ML-r2SCAN+rVV10 predicts that triclinic C7H14CdN2O11P2 [P-1, #2] has an energy difference between the first and second conduction bands of 0.11 eV.
ML-r2SCAN+rVV10 gives monoclinic Sr3PbS4 [Cc, #9] an energy difference between the first and second conduction bands of 0.27 eV.
ML-r2SCAN meta-GGA predicts that RaNaGaF6 [C2] has an energy difference between the first and second conduction bands of 2.81 eV.
ML-r2SCAN meta-GGA predicts that rhombohedral Na2Nb2MoSe6 [R32, #155] has an energy difference between the first and second conduction bands of 0.30 eV.